Surrogate-model predictions

According to ML-r2SCAN+rVV10, FeSi-type PdGa (100) on a cubic MgAg (110) substrate has an interface separation energy of 2.32 J m-2.
At the ML-r2SCAN+rVV10 level, Fm-3m YSe(100) on Cmce KO(010) (remark: this method failed a lab check: work of separation) shows an interface separation energy of 0.48 J m-2.
At the ML-r2SCAN+rVV10 level, B1 MgO (100) on a tetragonal SrHBr (001) substrate shows an interface separation energy of 0.27 J m-2.
According to ML-r2SCAN+rVV10, CaF2-type NiSi2 (111) on a marcasite-type OsSb2 (110) substrate (remark: this method failed a lab check: work of separation) has an interface separation energy of 1.17 J m-2.
According to ML-r2SCAN+rVV10, C2/m TiO(001) on Cmcm CaAg(010) has an interface separation energy of 1.72 J m-2.
According to ML-r2SCAN+rVV10, MgCu2-type NdPt2 (100) on a rhombohedral CdCN2 (01-12) substrate (remark: this method failed a lab check: work of separation) has an interface separation energy of 1.52 J m-2.
At the ML-r2SCAN+rVV10 level, cubic TmAu (100) on an orthorhombic ZrPtGe (100) substrate shows an interface separation energy of 3.6 J m-2.
According to ML-r2SCAN+rVV10, Im-3m Nb(100) on I4/mmm Dy2O2Te(103) (remark: this method failed a lab check: work of separation) has an interface separation energy of 2.05 J m-2.
According to ML-r2SCAN+rVV10, CsCl-type VTc (110) on a tetragonal PbClF (001) substrate (remark: this method failed a lab check: work of separation) has an interface separation energy of 1.08 J m-2.
At the ML-r2SCAN+rVV10 level, B2 NdCd (100) on a cubic LiCl (100) substrate (remark: this method failed a lab check: work of separation) shows an interface separation energy of 0.51 J m-2.
According to ML-r2SCAN+rVV10, Pnna BiNbO4(010) on Pnnm OsP2(010) has an interface separation energy of 0.87 J m-2.
According to ML-r2SCAN+rVV10, P63/mmc Sr(10-11) on Fm-3m KF(100) (remark: this method failed a lab check: work of separation) has an interface separation energy of 0.27 J m-2.
According to ML-r2SCAN+rVV10, hexagonal Ta3AlC2 (0001) on a cubic MgRh2O4 (111) substrate (remark: this method failed a lab check: work of separation) has an interface separation energy of 4.03 J m-2.
At the ML-r2SCAN+rVV10 level, Pm-3m HoHg(110) on Immm Nb3B4(001) shows an interface separation energy of 3.12 J m-2.
At the ML-r2SCAN+rVV10 level, cubic NbC (100) on a tetragonal MgF2 (110) substrate (remark: this method failed a lab check: work of separation) shows an interface separation energy of 0.8 J m-2.
At the ML-r2SCAN+rVV10 level, monoclinic ScAl3N4 (010) [wurtzite (11-20)] on a rhombohedral Bi2GeTe4 (0001) substrate shows an interface separation energy of 0.44 J m-2.
According to ML-r2SCAN+rVV10, rhombohedral Ba3Nb2O8 (0001) on a hexagonal K3Bi (0001) substrate has an interface separation energy of 0.94 J m-2.
According to ML-r2SCAN+rVV10, Pm-3m ZrRu(110) on P21/m HfS3(001) (remark: this method failed a lab check: work of separation) has an interface separation energy of 2.1 J m-2.
At the ML-r2SCAN+rVV10 level, Pd(001) on Ga2O3(11−20) (corundum structure) (remark: this method failed a lab check: a work of adhesion's change between two substrates) shows a work of interfacial separation per unit area of 1.36 J m-2.
According to ML-r2SCAN+rVV10, the Mo (110)/Ti-terminated CaTiO3 (010) interface (remark: this method failed a lab check: a work of adhesion's change between two substrates) has a work of interfacial separation per unit area of 2.04 J m-2.
According to ML-r2SCAN+rVV10, cubic CoGa (110) on a C11b TaNi2 (001) substrate has an interface separation energy of 3.92 J m-2.
At the ML-r2SCAN+rVV10 level, rutile-type RuO2 (110) on a NaCl-type NaI (100) substrate (remark: this method failed a lab check: work of separation) shows an interface separation energy of 0.6 J m-2.
At the ML-r2SCAN+rVV10 level, cubic NbC (100) on a cubic GaSb (100) substrate (remark: this method failed a lab check: work of separation) shows an interface separation energy of 1.13 J m-2.
At the ML-r2SCAN+rVV10 level, cubic LaMg2 (111) on a hexagonal WS2 (0001) substrate (remark: this method failed a lab check: work of separation) shows an interface separation energy of 1.11 J m-2.